These calculated values have been blurred a little, so none is exact.

Approximate HSE06 predicts the E_b (positive if bound) for neutral defects for Mg on Si's site next to P on Si's site in alpha-quartz SiO2 (P3221) (remark: the host may rearrange around Mg_Si(0)) to be 6.3 eV.
This section concerns a PbBi2Te4/ZrSeS heterobilayer (remark: this method failed a lab check: barrier for holes), whose band offset VBM(ZrSeS) − VBM(PbBi2Te4) in approximate r²SCAN+rVV10 with HSE06 band edges is about -0.7 eV.
Here the migration barrier E_m in the [0 0 1] direction for vanadium migration by the interstitial mechanism in Si3N4 (P63/m, β-phase, charge +2, unpaired electrons: 3) is given by approximate r²SCAN as about 1.30 eV.
Applied to an oxygen-for-nitrogen substitution neighboring a magnesium-for-boron substitution in h-BN (P6_3/mmc), approximate HSE06 gives the E_CBM - E(0/−) as 0.20 eV.
When substitutional Si on the Al or Ga site at the Al0.5Ga0.5As/GaAs(001) heterointerface (0.78×10¹⁴ cm⁻²) is treated with approximate r²SCAN, the impurity segregation energy (interface minus bulk Al0.5Ga0.5As) is 0.0 eV.
Estimated Schottky barrier to the conduction band for Fm-3m LaSb(100) on P42/m PdS(001) (remark: this method failed a lab check: a barrier's change between two metals on one substrate) (approximate r²SCAN+rVV10 with HSE06 band edges): about -0.43 eV.
The short answer is that the approximate HSE06 metastable E(6−/7−) - E_VBM for a vacancy on the zirconium sublattice neighboring a tungsten-for-hafnium substitution in ordered Hf0.5Zr0.5O2 (Pc, alloy in an ordered configuration) (remark: some electrons of W_Hf–v_Zr(-7) may be the host's own; W_Hf–v_Zr(-7) may not be converged; a level of W_Hf–v_Zr may be missing) is 5.44 eV.
Turning to diffusion of the La_{Hf}-V_{Hf} complex in polar orthorhombic HfO2 (Pca2_1, q = -5) (remark: The r2SCAN search in 96 sites also met a path whose top is at only about 2.7 eV), the approximate HSE06 energy at the top of the highest solute-atom jump amounts to 2.8 eV.
With exchange and correlation described by approximate r²SCAN (VASP, relaxed), the E_seg relative to the bulk for As for Si in plane 4 (site 4, with 4 Si as neighbours) at a contact of amorphous Ti0.50Si0.50 on Si, sample 14 is -0.35 eV.
For the band offset VBM(MgCl2) − VBM(LaOCl) of LaOCl on MgCl2 (remark: this method failed a lab check: barrier for holes), approximate r²SCAN+rVV10 with HSE06 band edges yields about -1.44 eV.
